{"compound": "Ba2CdNpO6", "space_group": "P21/c, no. 14", "method": "ML-r2SCAN", "optical dielectric constant": 4.52}
{"compound": "MgBi2O4", "space_group": "Fd-3m, no. 227", "method": "ML-HSE06", "optical dielectric constant": 4.82}